These calculated values have been blurred a little, so none is exact.

For B on C's site next to Mg on Si's site in 4H-SiC (P63mc) (remark: B_C–Mg_Si can rearrange into a lower defect), we find the approximate hybrid DFT (HSE06) metastable E_CBM - E(0/+) to be 3.10 eV.
With exchange and correlation described by approximate hybrid DFT (HSE06), the metastable E_CBM - E(5+/6+) for the H–C complex (H_i–C_O) in monoclinic ZrO2 (P2_1/c) (remark: C_O–H_i(+5) may not be converged) is 4.04 eV.
Property: metastable E_CBM - E(0/+); system: the O–B complex (OAs–BGa) in zinc-blende GaAs (F-43m); approximate hybrid DFT (HSE06) value: about 0.35 eV.
Turning to the Si–Si complex (SiN–SiN) in β-Si3N4 (P6_3/m), the approximate hybrid DFT (HSE06) metastable E_CBM - E(+/2+) amounts to 4.47 eV.
We report the approximate hybrid DFT (HSE06) metastable E_CBM - E(7+/8+) for the S–S complex (SO–SO) in baddeleyite-type HfO2 (remark: the host may rearrange around S_O–S_O(+8); S_O–S_O(+8) may not be converged; a level of S_O–S_O may be missing) as 3.9 eV.
In the approximate hybrid DFT (HSE06) description of the vacancy–Al complex (VLa–AlLa) in hexagonal La2O3 (P-3m1) (remark: the host may rearrange around Al_La–v_La(-1); Al_La–v_La can rearrange into a lower defect), the metastable E_CBM - E(2-/-) is about 3.14 eV.
